Properties predicted by machine learning for possibly hypothetical materials (not simulated directly).

Q: What does ML-r2SCAN give for orthorhombic GaSiF5 (space group Immm)?
A: The predicted derivative of the band gap with respect to ln V is 2.21 eV.

Task: estimate the ML-r2SCAN+rVV10 result for Sr2SbH (space group P4/nmm).
Answer: predicted derivative of the band gap with respect to ln V 1.98 eV

Task: estimate the ML-r2SCAN result for K4Rb3Na2Ag3O6 (space group Pnnm).
Answer: predicted derivative of the band gap with respect to ln V -2.54 eV

Task: estimate the ML-r2SCAN result for rhombohedral La2OTeF2 (space group R-3m).
Answer: predicted derivative of the band gap with respect to ln V -1.72 eV